Crystal & Method & Interfacial energy γ [J/m^2] \\
\hline
CdS (000$\bar{1}$)–Ni$_4$B$_3$ interface & ML-DFT (r2SCAN) & 1.33 \\